ML-HSEsol gives InCdAsS in #31 (remark: without LO-TO splitting) a highest-frequency Γ mode without LO–TO splitting of 294 cm-1.
ML-r2SCAN meta-GGA gives ordered Cs<sub>0.75</sub>Na<sub>0.25</sub>Sn in #63 (remark: without LO-TO splitting) a highest-frequency Γ mode without LO–TO splitting of 213 cm-1.
ML-r2SCAN meta-GGA gives Cr<sub>2</sub>MnLi<sub>2</sub>S<sub>6</sub> in #11 (remark: without LO-TO splitting) a highest-frequency Γ mode without LO–TO splitting of 383 cm-1.
ML-r2SCAN meta-GGA predicts that GaCu<sub>2</sub>O<sub>4</sub> in #15 (remark: without LO-TO splitting) has a highest-frequency Γ mode without LO–TO splitting of 692 cm-1.